Formula & Space group & Case & Functional & Surface energy per unit area [J/m²] \\
\hline
BaMg$_5$B$_2$ & P6$_3$/mmc & (0001) slab & ML-r2SCAN & 0.56 \\